# Machine-learning estimates for materials that may not exist

ML-r2SCAN run on TaZn14Pd (Cmmm, orthorhombic) finished: plasma frequency = 4.60 eV
ML-r2SCAN run on La6Mg5Ag (Cmmm, orthorhombic) finished: plasma frequency = 2.60 eV